Estimates for ideal, clean interfaces

Q: What does ML-r²SCAN+rVV10 give for a film of PtTe(0001) on CuRhO2(10-14) (remark: this method failed a lab check: work of separation)?
A: The ideal work of separation (W_sep) is 0.81 J/m².

Q: What does ML-r²SCAN+rVV10 give for a Ce(001) coating on rock salt-structured TiC(001) (remark: this method has passed no lab check, and failed one on pairs that react)?
A: The separation work is 2.36 J/m².

Task: estimate the ML-r²SCAN+rVV10 result for a film of NaScO2(10-14) on KCl(100).
Answer: ideal work of separation (W_sep) 0.36 J/m²

Q: What does ML-r²SCAN+rVV10 give for a film of ZnGeAs2(100) on GaP(110)?
A: The ideal work of separation (W_sep) is 1.16 J/m².

Q: What does ML-r²SCAN+rVV10 give for Fm-3m Pb(111) on Fm-3m LiF(100) (remark: this method failed a lab check: work of separation)?
A: The ideal work of separation (W_sep) is 0.24 J/m².

Task: estimate the ML-r²SCAN+rVV10 result for P63/mmc Lu(10-10) on Fd-3m C(111) (remark: this method failed a lab check: work of separation).
Answer: ideal work of separation (W_sep) 5.49 J/m²

Task: estimate the ML-r²SCAN+rVV10 result for a film of Mg(0001) on BeTe(111)B (remark: this method failed a lab check: work of separation).
Answer: ideal work of separation (W_sep) 0.58 J/m²

Q: What does ML-r²SCAN+rVV10 give for a film of AlB2(0001) on YSi(010)?
A: The ideal work of separation (W_sep) is 2.64 J/m².

Q: What does ML-r²SCAN+rVV10 give for a CuPd(110) coating on Sr-terminated orthorhombic perovskite-structured SrHfO3(010) (remark: this method failed a lab check: a work of adhesion's change between two substrates)?
A: The separation work is 1.14 J/m².

Task: estimate the ML-r²SCAN+rVV10 result for a film of Pm(0001) on Mo2B(101).
Answer: ideal work of separation (W_sep) 3.44 J/m²

Q: What does ML-r²SCAN+rVV10 give for a film of Pd(100) on NdZn(111)?
A: The ideal work of separation (W_sep) is 4.08 J/m².

Task: estimate the ML-r²SCAN+rVV10 result for a film of ErAs(100) on NbC(100).
Answer: ideal work of separation (W_sep) 1.19 J/m²

Q: What does ML-r²SCAN+rVV10 give for a film of Fe(110) on YPt2(111)?
A: The ideal work of separation (W_sep) is 3.65 J/m².

Task: estimate the ML-r²SCAN+rVV10 result for a film of LaLuO3(100) on MoSe2(0001).
Answer: ideal work of separation (W_sep) 0.46 J/m²

Q: What does ML-r²SCAN+rVV10 give for a film of TbAs(100) on ScAl3(111)?
A: The ideal work of separation (W_sep) is 1.45 J/m².

Q: What does ML-r²SCAN+rVV10 give for a film of Hf2S(0001) on W2C(010)?
A: The ideal work of separation (W_sep) is 5.21 J/m².